Estimates for ideal, clean interfaces

formula  functional  remark  result
orthorhombic PdGe(011)/fcc Pd(100)  ML-r²SCAN+rVV10  -  interface separation energy 3.43 J m-2
hexagonal Ta3AlC2(0001)/orthorhombic Nb2B3(010)  ML-r²SCAN+rVV10  -  interface separation energy 4.62 J m-2
cubic NaCl(110)/rhombohedral Bi2GeTe4(0001)  ML-r²SCAN+rVV10  -  interface separation energy 0.24 J m-2
rhombohedral NiS(11-20)/tetragonal BaTe2(112)  ML-r²SCAN+rVV10  this method failed a lab check: work of separation  interface separation energy 0.7 J m-2
X1-La2SiO5(100)/rhombohedral BaGeF6(10-10)  ML-r²SCAN+rVV10  -  interface separation energy 0.51 J m-2
α-Ti3SiC2(10-12)/hexagonal Ru(10-11)  ML-r²SCAN+rVV10  -  interface separation energy 4.47 J m-2
rhombohedral Sb(0001)/hexagonal Zn(0001)  ML-r²SCAN+rVV10  -  interface separation energy 0.57 J m-2
bcc Nb(110)/cubic LuRh2(110)  ML-r²SCAN+rVV10  -  interface separation energy 4.52 J m-2
hexagonal InN(10-10)/rock-salt MgO(100)  ML-r²SCAN+rVV10  -  interface separation energy 1.16 J m-2
cubic YPd3(110)/hexagonal Co(10-11)  ML-r²SCAN+rVV10  -  interface separation energy 3.15 J m-2
cubic V3Sn(110)/hcp Os(0001)  ML-r²SCAN+rVV10  -  interface separation energy 5.91 J m-2
cubic RhSi(111)/tetragonal Nb4O5(201)  ML-r²SCAN+rVV10  -  interface separation energy 2.41 J m-2
cubic BeSe(110)/trigonal GeO2(10-10)  ML-r²SCAN+rVV10  -  interface separation energy 2 J m-2
Nb2O5(100) (B-type pentoxide structure)/Zr(0001) interface  ML-r²SCAN+rVV10  this method failed a lab check: a work of adhesion's change between two substrates  work of interfacial separation per unit area 4.26 J m-2
cubic TiW(111) [bcc (111)]/antifluorite Rh2P(111)  ML-r²SCAN+rVV10  -  interface separation energy 5.19 J m-2
cubic LaH2(111)/bcc Cr(100)  ML-r²SCAN+rVV10  -  interface separation energy 1.43 J m-2